In4Fe2Ni9Pd3Ru2 [P4/mmm] / ML-r²SCAN / absorption cross section per unit volume of a small sphere in water from 400 to 700 nm 15 μm²/μm³
Ti2Ta4S [R-3] / ML-r²SCAN / atomization energy per atom with SOC 6.5 eV/atom